Predictions of a model fitted to DFT for known or invented materials (not calculations).

When Tl3SnCd2I9 (space group #164) is calculated with ML-r2SCAN, the electron mass (in the ab plane) is 0.29 m_e. When Na2SnF6 (space group #162) is calculated with ML-r2SCAN, the vibrational free energy (50 K) is 48.3 meV/atom. We ran ML-r2SCAN on NdPd2Sb2 (space group #70) and found that its density is 8.67 g/cm³. When In_{i} in Cs2PdI4 (space group #123) is calculated with ML-r2SCAN+rVV10, against HSE06's band edges, the defect's deepest level, from the nearer band edge is 0.78 eV.